* amorphous Si0.66Sr0.34Ox: ML-r2SCAN (remark: a learned potential made the glass) static dielectric constant 7.38
* amorphous P0.68Ga0.2Te0.12: ML-r2SCAN (remark: a learned potential made the glass) static dielectric constant 14.9